Approximate values from a learned model for possibly hypothetical materials (not calculations)

formula & space group & system & method & remark & result \\
\hline
C20H24CdCl2Mo4O10 & P-1 & - & ML-r2SCAN+rVV10 & - & estimated energy gap 2.5 eV \\
cubic KH(100)/cubic BaSnO3(100) heterojunction & - & - & ML-r2SCAN+rVV10 with HSE06 band edges & - & valence band offset E_v(KH) − E_v(BaSnO3) -0.2 eV \\
Ca2 In1 N6 Y1 & Immm, orthorhombic & - & ML-r2SCAN & - & unscreened plasma frequency 2.6 eV \\
CaBi2 on AlGaN2(10-10) & - & - & ML-r2SCAN & - & energy per unit interface area 0.7 J m-2 \\
C5 Ga4 Si2 & P1, triclinic & - & ML-r2SCAN & - & estimated energy gap 1.8 eV \\
VPtSi2 & P4/nmm & (100) surface & ML-r2SCAN & - & work function Φ 4.6 eV \\
Hf20 La1 N16 Zr3 & Cm, monoclinic & - & ML-r2SCAN & - & E_f -1.6 eV per atom \\
C1 Ge1 Sc4 Tl1 & Cmcm, orthorhombic & - & ML-r2SCAN & - & shear modulus G 58 GPa \\
Ba3 S4 Zn1 & I-42m, tetragonal & - & ML-r2SCAN & - & E_f -1.9 eV per atom \\
Pt & - & dilute Ti solute & ML-r2SCAN & - & dissolution energy from the elemental solute -4.1 eV \\
SrRhAsO6 & P312 & - & ML-r2SCAN & without LO-TO splitting & highest optical phonon frequency at Γ 693 cm^-1 \\
Al0.75Ga0.25Sb/Zn0.8125Mg0.1875Te on InP(001) & - & - & ML-HSE06 + SOC & this method failed a lab check & conduction band offset E_c(Zn0.8125Mg0.1875Te) − E_c(Al0.75Ga0.25Sb) 0.3 eV \\
amorphous Hf0.42Si0.33Al0.25O1.18N0.46 & - & - & ML-r2SCAN+rVV10 & a learned potential made the glass & Young's modulus 145 GPa \\
PdSiS4 & P2/c & - & ML-HSE06+D3 & - & estimated energy gap 1.2 eV \\
Ag6 Cu3 Pd17 Pt1 Y1 & C2, monoclinic & - & ML-r2SCAN & - & estimated energy gap 0.0 eV \\
V5NiIr4 & P4/mmm & - & ML-r2SCAN & - & shear modulus G 124 GPa \\
amorphous Ge38Te38Sb24 & - & - & ML-r2SCAN+D3 & a learned potential made the glass & energy of formation per atom 0.1 eV per atom \\
ordered Ga0.5In0.5N & Pmc21, orthorhombic & v_Ga^{×}, in the gallium-rich limit & ML-r2SCAN & - & defect formation energy 6.9 eV \\
Cd14 Mn3 Ni1 Te18 & P-3, trigonal & - & ML-r2SCAN+rVV10 & without LO-TO splitting & highest optical phonon frequency at Γ 188 cm^-1 \\
Bi2O2Te & I4/mmm & - & ML-r2SCAN & - & E_f -1.0 eV per atom \\
Bi(01-12)/ZrS2 monolayer & - & - & ML-r2SCAN+rVV10 & - & unrelaxed interfacial cleavage energy 0.4 J m-2 \\
Ag1 Cu3 P8 & P21, monoclinic & - & ML-HSE06 & - & estimated energy gap 1.4 eV \\
Ca0.5Pb0.5Zr0.5Sn0.5O3/KxNa1−xNbO3 (x = 0.5) on a (001) SrTiO3 substrate & - & - & an ML model of a dielectric-dependent hybrid + SOC & this method failed a lab check & conduction band offset E_c(K0.5Na0.5NbO3) − E_c(Ca0.5Pb0.5Zr0.5Sn0.5O3) -2.3 eV \\
InP/In0.4375Al0.5625As0.8125P0.1875 on a (001) GaAs substrate & - & - & ML-HSE06 + SOC & this method failed a lab check & valence band offset E_v(InP) − E_v(In0.4375Al0.5625As0.8125P0.1875) -0.1 eV \\
Cs3 Mo2 O13 Ru2 & P4/m, tetragonal & - & ML-r2SCAN+rVV10 & - & E_f -1.8 eV per atom \\
4H-SiC channel with an amorphous CaO dielectric & - & - & ML-r2SCAN with hybrid band edges & a learned potential made the glass; this method failed a lab check & ΔE_c (CaO minus 4H-SiC) -0.6 eV \\
Ca1 Cr1 Mg2 N4 & Pmn21, orthorhombic & - & ML-r2SCAN & - & m_e* 3 m₀ \\
R-3m Sr2NBr(10-14) on P2/c InNbO4(110) & - & - & ML-r2SCAN+rVV10 with HSE06 band edges & - & valence band offset E_v(Sr2NBr) − E_v(InNbO4) 2.7 eV \\
amorphous Se82As11Te7 & - & - & an ML model of a learned potential & - & density 4.3 g/cc \\
film of Co on Si(110), with N segregated at the interface & - & - & ML-r2SCAN with HSE06 band edges & this method failed a lab check & φ_Bn 0.6 eV \\
IrY gate electrode on amorphous ZrO2, with 4.5 interfacial O atoms per nm² & - & - & ML-r2SCAN & a learned potential made the glass & work of separation with slabs frozen at the interface geometry 4.0 J m-2 \\
InAs1−xSbx (x = 0.125)/AlxGa1−xSb (x = 0.625) on a (001) InAs substrate & - & - & ML-HSE06 + SOC & this method failed a lab check & conduction band offset E_c(Al0.625Ga0.375Sb) − E_c(InAs0.875Sb0.125) 1.3 eV \\